These calculated values have been blurred a little, so none is exact

Q: What does approximate HSE06 give for a magnesium–tin defect pair (MgHf–SnHf) in monoclinic HfO2?
A: The binding energy (positive if they attract) (Fermi level at the conduction band's bottom) is -0.14 eV.

Q: What does approximate HSE06 give for a zinc–vacancy defect pair (ZnGa–VGa) in zinc-blende AsGa (remark: Zn_Ga–v_Ga(0) can rearrange into a lower defect; the host may rearrange around Zn_Ga–v_Ga(0); the host may rearrange around Zn_Ga–v_Ga(-1); Zn_Ga–v_Ga can rearrange into a lower defect)?
A: The transition level below conduction band (0/-1) is 0.73 eV.

Task: estimate the approximate HSE06 result for a sulfur–tellurium defect pair (SSi–TeSi) in c-Si.
Answer: binding energy (positive if they attract) (S_Si(0) + Te_Si(0) → S_Si–Te_Si(0)) 2.56 eV

Task: estimate the approximate HSE06 result for a germanium–germanium defect pair (GeAl–GeAl) in α-Al2O3 (R-3c).
Answer: binding energy (positive if they attract) (between neutral defects) 1.57 eV

Q: What does approximate HSE06 give for a carbon–zirconium defect pair (CN–ZrAl) in wurtzite AlN?
A: The binding energy (positive if they attract) (between neutral defects) is 3.81 eV.

Task: estimate the approximate HSE06 result for a boron–phosphorus defect pair (BC–PC) in cubic diamond (C).
Answer: binding energy (positive if they attract) (between neutral defects) 5.72 eV

Q: What does approximate HSE06 give for a calcium–titanium defect pair (CaZr–TiZr) in monoclinic O2Zr?
A: The binding energy (positive if they attract) (Fermi level at the conduction band's bottom) is -0.22 eV.

Q: What does approximate HSE06 give for vacancy-assisted diffusion of substitutional hafnium on boron sites in zinc-blende BN (-2 charge state)?
A: The migration barrier (in all three dimensions) is 5.27 eV.

Q: What does approximate HSE06 give for Al on Ti's site next to N on O's site in anatase TiO2 (I41/amd)?
A: The transition level above valence band (+4/+1) is 2.05 eV.

Q: What does approximate r²SCAN give for vacancy-assisted diffusion of substitutional beryllium on indium sites in zinc-blende InP (-4 charge state) (remark: The guest and the vacancy have formal charges of one sign, so they may repel, and be kept together only by the definition)?
A: The migration barrier (in all three dimensions) is 2.12 eV.

Task: estimate the approximate HSE06 result for an arsenic–nitrogen defect pair (As_Si–N_i) in 4H-CSi (P63mc) (remark: N_i can rearrange into a lower defect).
Answer: binding energy (positive if they attract) (As_Si(+1) + N_i(0) → As_Si–N_i(+1)) -0.01 eV

Q: What does approximate HSE06 give for a magnesium–oxygen defect pair (Mg_Zn–O_i) in indium gallium zinc oxide (InGaZnO4) (P2/m) (ordered alloy)?
A: The binding energy (positive if they attract) (Fermi level at mid-gap) is -0.11 eV.

Q: What does approximate HSE06 give for a silicon–silicon defect pair (SiN–SiN) in beta-N4Si3 (P63/m)?
A: The binding energy (positive if they attract) (Fermi level at the valence band's top) is -1.26 eV.

Task: estimate the approximate HSE06 result for an aluminum–vacancy defect pair (AlZn–VTe) in sphalerite TeZn (remark: the host may rearrange around Al_Zn–v_Te(0); Al_Zn–v_Te can rearrange into a lower defect; v_Te can rearrange into a lower defect).
Answer: binding energy (positive if they attract) (between neutral defects) 0.93 eV

Task: estimate the approximate HSE06 result for a phosphorus–hydrogen defect pair (P_Ge–H_i) in alpha-quartz GeO2 (P3121).
Answer: binding energy (positive if they attract) (P_Ge(+1) + H_i(+1) → P_Ge–H_i(+2)) -0.9 eV

Q: What does approximate HSE06 give for a lithium–hydrogen defect pair (Li_Ga–H_i) in β-Ga2O3 (C2/m)?
A: The transition level above valence band (+1/0) is 1.17 eV.

Task: estimate the approximate HSE06 result for a silicon–hydrogen defect pair (Si_Zn–H_i) in wurtzite OZn.
Answer: binding energy (positive if they attract) (Si_Zn(+2) + H_i(+1) → Si_Zn–H_i(+3)) -0.95 eV

Q: What does approximate HSE06 give for F on O's site next to Mg on Si's site in α-quartz SiO2 (P3221)?
A: The transition level above valence band (0/-1) is 2.12 eV.

Task: estimate the approximate r²SCAN result for interstitial vanadium diffusion in bulk 2H-Se2W (+2 charge state, unpaired electrons: 3) (remark: r2SCAN's barrier changed by -0.15 eV from the smaller supercell to the larger, so it may not be converged in the cell's size; In r2SCAN, at the lowest form or the saddle, the supercell's whole layers have slid past each other by 0.3 Å, which one atom in a real crystal can't cause, so the real barrier may differ).
Answer: migration barrier (within the (0 0 1) plane) 1.83 eV

Q: What does approximate HSE06 give for a manganese–lithium defect pair (Mn_Ga–Li_i) in wurtzite GaN?
A: The transition level above valence band (+1/0) is 1.04 eV.

Q: What does approximate r²SCAN give for interstitial molybdenum (Mo_i) diffusion in hexagonal La2O3 (+2 charge state) (remark: The lowest form's or the saddle's largest moves, in the smaller cell and then in HSE06, add up to over 0.8 Å, so HSE06's value is less sure; If the spin changes on the way, to 2 unpaired electrons, the barrier in r2SCAN could be as low as 2.43 eV; If the spin changes on the way, to 2 unpaired electrons, the barrier in HSE06 could be as low as 2.43 eV)?
A: The migration barrier (within the (0 0 1) plane) is 2.47 eV.

Task: estimate the approximate HSE06 result for a gallium–gallium defect pair (GaGe–GaGe) in diamond-cubic Ge (remark: Ga_Ge–Ga_Ge(0) may not be converged; Ga_Ge–Ga_Ge(-1) may not be converged).
Answer: transition level above valence band (0/-1) 0.2 eV

Task: estimate the approximate r²SCAN result for interstitial zinc (Zn_i) diffusion in rhombohedral FOY (+2 charge state).
Answer: migration barrier (within the (0 0 1) plane) 2.77 eV

Task: estimate the approximate HSE06 result for a hafnium–molybdenum defect pair (HfIn–MoIn) in c-In2O3.
Answer: binding energy (positive if they attract) (Hf_In(+1) + Mo_In(+2) → Hf_In–Mo_In(+3)) -0.67 eV